{"compound": "Ca0.5Pb0.5Zr0.25Hf0.75O3–Sr0.5Pb0.5TiO3 heterointerface, (001) orientation, at the in-plane lattice constant of GdScO3", "method": "an ML model of a dielectric-dependent hybrid+SOC", "remark": "this method failed a lab check", "electron barrier from the first layer into the second [eV]": -1.88}
{"compound": "YScO3/SrZrO3 on Ba0.5Pb0.5TiO3(001)", "method": "an ML model of a dielectric-dependent hybrid+SOC", "remark": "this method failed a lab check", "electron barrier from the first layer into the second [eV]": -1.32}
{"compound": "YAl0.5Sc0.5O3–BaTiO3 heterointerface, (001) orientation, at the in-plane lattice constant of SrTiO3", "method": "an ML model of a dielectric-dependent hybrid+SOC", "remark": "this method failed a lab check", "electron barrier from the first layer into the second [eV]": -3.25}
{"compound": "β-Al0.75In0.5Ga0.75O3/β-Al0.5Ga1.5O3 on β-Al1.5In0.5O3(001)", "method": "an ML model of a dielectric-dependent hybrid+SOC", "remark": "this method failed a lab check", "electron barrier from the first layer into the second [eV]": 0.33}
{"compound": "Sr0.5Pb0.5ZrO3/PbHfO3 on LaInO3(001)", "method": "an ML model of a dielectric-dependent hybrid+SOC", "remark": "this method failed a lab check", "electron barrier from the first layer into the second [eV]": -1.00}
{"compound": "Ba0.5Pb0.5ZrO3–KTa0.75Nb0.25O3 heterointerface, (001) orientation, at the in-plane lattice constant of SrZr0.5Sn0.5O3", "method": "an ML model of a dielectric-dependent hybrid+SOC", "remark": "this method failed a lab check", "electron barrier from the first layer into the second [eV]": -1.47}
{"compound": "KNbO3–BiAlO3 heterointerface, (001) orientation, at the in-plane lattice constant of PrScO3", "method": "an ML model of a dielectric-dependent hybrid+SOC", "remark": "this method failed a lab check", "electron barrier from the first layer into the second [eV]": 0.22}
{"compound": "β-(Al0.25Ga0.75)2O3–β-Al1.25In0.25Ga0.5O3 heterointerface, (001) orientation, at the in-plane lattice constant of β-Al1.25Ga0.75O3", "method": "an ML model of a dielectric-dependent hybrid+SOC", "remark": "this method failed a lab check", "electron barrier from the first layer into the second [eV]": 0.22}
{"compound": "La0.5Y0.5ScO3–SrZr0.5Hf0.5O3 heterointerface, (001) orientation, at the in-plane lattice constant of BiGa0.75In0.25O3", "method": "an ML model of a dielectric-dependent hybrid+SOC", "remark": "this method failed a lab check", "electron barrier from the first layer into the second [eV]": -0.77}
{"compound": "AgTaO3–KTaO3 heterointerface, (001) orientation, at the in-plane lattice constant of CaSnO3", "method": "an ML model of a dielectric-dependent hybrid+SOC", "remark": "this method failed a lab check", "electron barrier from the first layer into the second [eV]": -0.14}
{"compound": "LaLuO3–BiAlO3 heterointerface, (001) orientation, at the in-plane lattice constant of Ba0.5Ca0.5HfO3", "method": "an ML model of a dielectric-dependent hybrid+SOC", "remark": "this method failed a lab check", "electron barrier from the first layer into the second [eV]": -3.62}
{"compound": "β-Al0.5In0.5GaO3/β-Al1.5Ga0.5O3 on β-Ga2O3(010)", "method": "an ML model of a dielectric-dependent hybrid+SOC", "remark": "this method failed a lab check", "electron barrier from the first layer into the second [eV]": 1.58}
{"compound": "β-AlGaO3/β-Al0.75Ga1.25O3 on β-In0.5Ga1.5O3(−201)", "method": "an ML model of a dielectric-dependent hybrid+SOC", "remark": "this method failed a lab check", "electron barrier from the first layer into the second [eV]": -0.23}
{"compound": "BaHf0.5Ge0.5O3–KNbO3 heterointerface, (001) orientation, at the in-plane lattice constant of PbSnO3", "method": "an ML model of a dielectric-dependent hybrid+SOC", "remark": "this method failed a lab check", "electron barrier from the first layer into the second [eV]": -3.15}
{"compound": "β-Al0.75In0.25GaO3–β-(Al0.25Ga0.75)2O3 heterointerface, (010) orientation, at the in-plane lattice constant of β-Ga2O3", "method": "an ML model of a dielectric-dependent hybrid+SOC", "remark": "this method failed a lab check", "electron barrier from the first layer into the second [eV]": -0.04}
{"compound": "SrSnO3–KTaO3 heterointerface, (001) orientation, at the in-plane lattice constant of LaScO3", "method": "an ML model of a dielectric-dependent hybrid+SOC", "remark": "this method failed a lab check", "electron barrier from the first layer into the second [eV]": -0.12}